Predictions of a model fitted to DFT for known or invented materials

Calculations on ScIr2Co in P4mm, no. 99 with ML-DFT (r2SCAN) yield a R at λ = 633 nm of 63.2 %.
Calculations on a neutral C vacancy in Sr2CO4 in Pnma (C-rich) with ML-DFT (r2SCAN) yield a formation energy of the unrelaxed defect of 10.7 eV.
With ML-DFT (r2SCAN), we obtain for Ba3NiGe3 in C2/m, no. 12 a μ_0M_s of 0.015 T.
With ML-r²SCAN+rVV10 shifted to the HSE06 gap, we obtain for C6H14Mn2N2O10P2 in P2_1/c, no. 14 a birefringence (λ = 589 nm) of 0.062.
With ML-DFT (r2SCAN), we obtain for Pb6GaTi in P-1 (remark: probably metallic, and in good metals electrons carry most of the heat) a minimal lattice thermal conductivity (k_min) of 0.271 W m-1 K-1.
Calculations on Y6Sb3As2Se in C2/m, no. 12 with ML-r²SCAN+rVV10 yield an imaginary part of the dielectric function at 633 nm of 9.2.
Calculations on La4Au3Al in R-3m, no. 166 with ML-DFT (r2SCAN) yield an elastic constant C12 of 54 GPa.
Calculations on CaZnSeS in P-31c, no. 163 with ML-r²SCAN+rVV10 yield an estimated dE_g/d ln V of -2.58 eV.